Properties predicted by machine learning for materials that may not exist (not simulated directly).

compound	space group	functional	remark	excess of the least direct gap over the band gap by DD-r2SCANH [eV]
Ga2Sc4TeO12	P4/m	ML-DD-r2SCANH with spin-orbit coupling	-	0.063
MnBaTeO6	P312	ML-DD-r2SCANH with spin-orbit coupling	-	0.030
ZnSeO4	Pna21	ML-DD-r2SCANH with spin-orbit coupling	-	0.012
CuGaRb2CsCl7	Pnma	ML-DD-r2SCANH with spin-orbit coupling	-	0.000
TlKCs2O3	C2/m	ML-DD-r2SCANH with spin-orbit coupling	-	0.018
ZrHgH6	R-3	ML-DD-r2SCANH with spin-orbit coupling	-	0.264
Bi5Hg4KTe6S6	P1	ML-DD-r2SCANH with spin-orbit coupling	-	0.081
Bi2TcTi3CsO13	P1	ML-DD-r2SCANH with spin-orbit coupling	-	0.055
SnSb4Mg8	F-43m	ML-DD-r2SCANH with spin-orbit coupling	-	0.152
MoVCsO6	Cc	ML-DD-r2SCANH with spin-orbit coupling	-	0.095
RbAuUSe2S	C2/m	ML-DD-r2SCANH with spin-orbit coupling	-	0.123
kesterite ZnAg2SiSe4	-	ML-DD-r2SCANH with spin-orbit coupling	-	0.008
Nb3ScO9	I4cm	ML-DD-r2SCANH with spin-orbit coupling	-	0.272
SnHgF6	R-3	ML-DD-r2SCANH with spin-orbit coupling	-	0.062
PtKPS4	I4/mcm	ML-DD-r2SCANH with spin-orbit coupling	-	0.163
ErRb3F6	P21/c	ML-DD-r2SCANH	4f levels left out	0.005